ML zirconium disulfide contacted by niobium diselenide
functional: ML-r²SCAN+rVV10
unrelaxed work of adhesion: 0.25 J/m^2

interface of BiGaO$_3$ with BaGe$_{0.25}$Ti$_{0.75}$O$_3$, coherently strained to (001)-oriented SrTiO$_3$
functional: an ML model of a dielectric-dependent hybrid + spin-orbit coupling
remark: this method failed a lab check
valence band discontinuity ΔE$_v$ (positive if higher in BiGaO$_3$): 0.80 eV

K2LiTlF6 (Fm-3m)
functional: ML-r²SCAN
m$_h$*: 3.4 m₀

β-SiB$_3$, In-on-Si substitution (In$_\text{Si}$)
functional: ML-r²SCAN with HSE06 band edges
remark: further charges may be stable
charge-state transition level (0/+1) referenced to the VBM: 0.66 eV

ML molybdenum diselenide contacted by zirconium ditelluride
functional: ML-r²SCAN+rVV10
unrelaxed work of adhesion: 0.27 J/m^2

yttrium nickel palladium germanide (YNiPdGe$_2$) (Fmmm)
functional: ML-r²SCAN
bare plasma frequency ω$_{pl}$: 4.62 eV

BaZrGeO$_5$ (100) surface (C2/c), from the bulk band edges
functional: ML-HSE06
IP: 7.21 eV

LaPdIn$_5$ intermetallic (P4/mmm), (001) slab
functional: ML-r²SCAN
WF: 3.99 eV

P63/mmc Pt2B(0001) on Pc Ag2ZnSiS4(010)
functional: ML-r²SCAN+rVV10 with HSE06 band edges
remark: this method failed a lab check
Schottky barrier Φ$_n$: 1.50 eV

cubic potassium oxide (111)/perovskite lanthanum rhodate (100), coincidence cell 3
functional: ML-r²SCAN+rVV10 with HSE06 band edges
valence band discontinuity ΔE$_v$ (positive if higher in K$_2$O): 0.37 eV

niobium indium carbide (Nb$_2$In$_2$C) (P$\bar{3}$m1), (01$\bar{1}$1) slab
functional: ML-r²SCAN+rVV10
surface energy γ: 1.57 J/m^2

HgZnGe$_2$As$_4$ (I$\bar{4}$)
functional: ML-r²SCAN
G: 36.8 GPa

cerium scandium osmium chloride (Ce$_3$Sc$_3$OsCl$_{10}$) (P2$_1$/c)
functional: ML-r²SCAN+rVV10
B$_0$: 28.9 GPa

CuZn (110)/lanthanum aluminate (11$\bar{2}$0) (rhombohedral perovskite type)
functional: ML-r²SCAN+rVV10 with HSE06 band edges
Schottky barrier Φ$_n$: 1.59 eV

MoNbMnGa intermetallic (F$\bar{4}$3m)
functional: ML-HSE06
estimated energy gap: 0.00 eV

Sr0.5Pb0.5Sn0.75Ti0.25O3/BaTiO3 on AgNbO3(001)
functional: an ML model of a dielectric-dependent hybrid + spin-orbit coupling
remark: this method failed a lab check
valence band discontinuity ΔE$_v$ (positive if higher in Sr$_{0.5}$Pb$_{0.5}$Sn$_{0.75}$Ti$_{0.25}$O$_3$): 0.45 eV

PrSb3S6 (P21/m)
functional: ML-r²SCAN+rVV10
average lattice thermal conductivity κ$_L$ at room temperature without isotope scattering (Boltzmann transport equation, r2SCAN): 1.51 W/(m K)

ZrGa$_4$ intermetallic (Im$\bar{3}$m)
functional: ML-r²SCAN
B$_0$: 89 GPa

Nb$_6$Ir$_5$Au$_2$ intermetallic (Pmmm), (001) slab
functional: ML-RPBE
RPBE adsorption energy of Cl: -0.54 eV

magnesium tin nitride (MgSnN$_2$) (P$\bar{4}$m2)
functional: ML-r²SCAN
B$_0$: 138 GPa

KBe2GaTeAs2 (Cc)
functional: ML-HSE06
heat of formation: -0.49 eV per atom

film of largely disordered LuZr on a-HfSiO$_4$, with 4.5 interfacial O atoms per nm²
functional: ML-r²SCAN
remark: a learned potential made the glass; this method failed a lab check
effective work function: 3.68 eV

Rb$_3$CaMg$_3$AlF$_{14}$ (R$\bar{3}$m)
functional: ML-r²SCAN
static relative permittivity: 6.6

Br$_3$ScO$_6$ (R$\bar{3}$), In-on-O substitution (In$_\text{O}$)
functional: an ML model of the study of a defect (r²SCAN, against HSE06's band edges)
remark: further charges may be stable
defect formation energy for a midgap Fermi level, minimized over the allowed atomic chemical potentials: 4.65 eV

TaNiAl (Amm2)
functional: ML-r²SCAN
estimated energy gap: 0.00 eV

yttrium indium silicide (Y$_3$InSi$_3$) (Imm2)
functional: ML-r²SCAN
electrical resistivity at 300 K: 37.5 uOhm cm

two-layer HfTe$_3$
functional: ML-r²SCAN+rVV10
remark: this method failed a lab check
interfacial work of separation: 0.381 J/m^2

tetragonal bismuth oxytelluride (103) on a rock-salt magnesium oxide (100) substrate
functional: ML-r²SCAN+rVV10
remark: this method failed a lab check
separation work: 0.60 J/m^2

Mn (100) surface (Im$\bar{3}$m)
functional: an ML model of the study of adsorption in HSE06+D4 (starting from r²SCAN's structures)
HSE06-D4 E$_{ad}$ of H: -0.60 eV

CaAl$_2$TeSe$_3$ (P1), Te vacancy (V$_\text{Te}$), under the most favorable growth conditions for the defect
functional: ML-r²SCAN+rVV10 with HSE06 band edges
remark: further charges may be stable
ΔH$_f$ (E$_F$ = E$_{VBM}$ + E$_g$/2): 2.10 eV

cubic lead telluride (110)/tetragonal AlInAs$_2$ (001) [zincblende (100)]
functional: ML-r²SCAN+rVV10 with HSE06 band edges
valence band discontinuity ΔE$_v$ (positive if higher in PbTe): -0.09 eV

K$_2$SbAsSe$_2$S$_2$ (P1)
functional: ML-r²SCAN
B$_0$: 13.3 GPa